Formula; Symmetry; Case; Theory; Remark; Result
CuPd(110) bonded to Nb₂O₅(111) (B-type pentoxide structure); -; -; ML-r2SCAN+rVV10; this method failed a lab check; work of separation 1.0 J/m²
(321)-oriented Be₆O₁₂Si₅ surface; I-43m, No. 217; -; ML-DFT-r2SCAN; -; surface energy 1.6 J/m²
glassy SiO₂-Y₂O₃ (molar ratio 93.6:6.4); -; -; ML-DFT-HSE06; a learned potential made the glass; estimated gap with tail states 6.1 eV
In₃Pd₁₂Sb; P4/mmm, No. 123; -; ML-DFT-r2SCAN; -; phonon-limited resistivity at 300 K 27 μΩ cm
Ag3AsS4; I-42m; -; ML-DFT-r2SCAN; -; hole mass 1.0 m_e
(11-1)-oriented lanthanum orthotantalate surface; C2/c, No. 15; from the bulk band edges; ML-DFT-r2SCAN; -; ionization energy 5.4 eV
(130)-oriented InKMgS₃ surface; Cmcm, No. 63; from the bulk band edges; ML-DFT-HSE06; -; ionization energy 5.8 eV
PdSi(111) [Pnma]/YInO₃(11-20) [P6₃cm]; -; -; ML-r2SCAN+rVV10 with HSE06 band edges; this method failed a lab check; electron barrier 0.3 eV